Estimates, from a fitted model

Columns: ML-estimated E_g [eV]; ML-estimated melting point [K]; ML-estimated atomic volume [Å³]
Ba3SnSb1.5Bi0.5Se8: 1.04, 1156, 30.1
ScSrRbS3: 3.17, 1685, 25.3
Ba3Sb0.02Ta1.98Se9: 1.59, 1455, 28.3
CsPbBr2.3Cl0.7: 2.46, 787, 38.0
InGdS3: 1.66, 1440, 22.1
Cs4MnBr6: 4.91, 823, 39.9
KNa7Co1.9Fe0.1O6: 1.55, 1175, 15.60
Tc2O3: 0.63, 1653, 10.67
Pr4Li2Cl9O2: 5.80, 1191, 21.9
In2FeO4: 1.98, 1983, 12.61
Pb2Ba2Cu3DyO8: 1.29, 1495, 15.08
TiNb0.95P0.05O4: 1.52, 1916, 11.50
F2OCl2 [No. 61]: 3.96, 190, 18.59
MnGa6Tl6S10Se3: 2.25, 1016, 25.2
Fe2HoGdO6 [No. 62]: 2.00, 1999, 11.48
Ag6PSe5Cl: 1.59, 887, 22.9